Within ML-r2SCAN+rVV10 shifted to the HSE06 gap, ZrScTiSbMo2O13 [P-1, #2] is found to have a long-wavelength refractive-index anisotropy of 0.10. Mg2Th [Fd-3m, #227] was studied in ML-DFT (r2SCAN), where its crystal density equals 5.9 g/cm3.